Estimates, from a fitted model

# ML-estimated work function [electron-volts]; ML-estimated Debye temperature [K]; ML-estimated highest phonon frequency [cm⁻¹]; ML-estimated formation enthalpy [eV atom⁻¹]
CaCuSeF: 4.72, 300, 330, -2.2
FeGa₆: 4.35, 340, 310, -0.14
Ba₂Fe₄BAs₅: 2.66, 290, 510, -0.57
Cu2.384Ag0.596O4: 6.30, 360, 650, -0.48
AgGeS₂: 5.48, 230, 400, -0.34
Ce₄Mn₂P₅: 3.22, 310, 320, -1.4
Mo₀.₆₉W₀.₃₁Se₁.₄S₀.₆: 5.07, 260, 430, -0.79
LaSI (lanthanum sulfide iodide): 4.35, 190, 270, -2.2
TiS₁.₇₄Se₀.₂₆: 5.82, 310, 370, -1.4
Y2Pd3O9: 5.35, 490, 670, -1.8
Ru₀.₉₅Rh₀.₀₅: 5.17, 540, 270, 0.01
La₁₀Al₃₃: 3.68, 380, 340, -0.45
As2Te2S (space group R-3m): 5.08, 210, 240, -0.10
La₀.₀₇Al₀.₉₃B₆: 4.39, 970, 1200, -0.11
SnPd2: 4.61, 210, 200, -0.60
Rb4Mn5Se10: 4.21, 160, 250, -0.9